Compound & Symmetry & Case & Method & Work function [eV] \\
\hline
ZrNbNiP & P21/m & (10-1) surface & ML-r2SCAN & 3.80 \\